{"compound": "In12Au4CN3", "space_group": "P-1", "method": "ML-r2SCAN", "A_U": 0.42}
{"compound": "Ca3Ti3Ge2Si", "space_group": "P-62m", "method": "ML-r2SCAN", "A_U": 0.37}
{"compound": "Bi3InO6", "space_group": "P21/m", "method": "ML-r2SCAN+rVV10", "A_U": 1.63}
{"compound": "CaPtSb", "space_group": "Pnma", "method": "ML-r2SCAN", "A_U": 0.242}
{"compound": "NbAuAl2", "space_group": "P4/mmm", "method": "ML-r2SCAN", "A_U": 0.180}
{"compound": "CaY2HfAs3P", "space_group": "P4/mmm", "method": "ML-r2SCAN", "A_U": 0.50}
{"compound": "ordered Pt2Ga2.5Al0.5", "space_group": "C2/m", "method": "ML-r2SCAN", "A_U": 1.35}
{"compound": "Sc2GaBi", "space_group": "P3m1", "method": "ML-r2SCAN", "A_U": 0.53}